Estimates, from a fitted model

Columns: ML-estimated hardness [gigapascals]; ML-estimated bulk modulus [GPa]; ML-estimated characteristic Debye temperature [kelvin]; ML-estimated volume per atom V₀ [Å³ per atom]
Ba$_{0.1}$Cu$_{1.9}$SiO$_{4}$: 8.1, 100, 483, 10.96
Mn2GaB2: 7.1, 130, 564, 9.61
C$_{2}$HoIr: 9.7, 200, 353, 12.99
CuHoCdTe$_{3}$: 1.67, 38, 173, 28.4
AgNi: 1.84, 130, 291, 13.91
Co$_{3}$Ge$_{4}$: 7.3, 150, 385, 13.87
EuSb2Rh2: 4.02, 80, 202, 21.3
Al$_{0.4}$In$_{0.6}$As: 4.52, 67, 283, 25.5